Estimates for ideal, clean interfaces

ML-estimated r2SCAN+rVV10 predicts that a Ga$_{2}$Se$_{3}$ (010)/trigonal Si$_{3}$N$_{4}$ (10-10) stack has a work per unit area to separate the interface into two free surfaces of 1.7 J m⁻².
ML-estimated r2SCAN+rVV10 predicts that an YGe (010)/Cu (100) stack has a work per unit area to separate the interface into two free surfaces of 2.55 J m⁻².
ML-estimated r2SCAN+rVV10 predicts that a PtGe$_{2}$ (010)/RbTmS$_{2}$ (10-14) stack (remark: this method failed a lab check: work of separation) has a work per unit area to separate the interface into two free surfaces of 0.81 J m⁻².
ML-estimated r2SCAN+rVV10 gives a Sr$_{2}$Nb$_{5}$O$_{9}$ (001)/SrF$_{2}$ (110) stack (remark: this method failed a lab check: work of separation) a work per unit area to separate the interface into two free surfaces of 0.93 J m⁻².
ML-estimated r2SCAN+rVV10 gives a MnPd (110)/CaMg$_{2}$N$_{2}$ (0001) stack (remark: this method failed a lab check: work of separation) a work per unit area to separate the interface into two free surfaces of 1.53 J m⁻².
ML-estimated r2SCAN+rVV10 predicts that a NaRhO$_{2}$ (10-14)/InGaSb$_{2}$ (112) [zincblende (110)] stack has a work per unit area to separate the interface into two free surfaces of 1.21 J m⁻².
ML-estimated r2SCAN+rVV10 predicts that C2/m CoGe(110) on P63/mmc PtSn(10-10) has a work per unit area to separate the interface into two free surfaces of 1.89 J m⁻².
ML-estimated r2SCAN+rVV10 gives a MgS (100)/La$_{2}$SiO$_{5}$ (100) stack a work per unit area to separate the interface into two free surfaces of 0.96 J m⁻².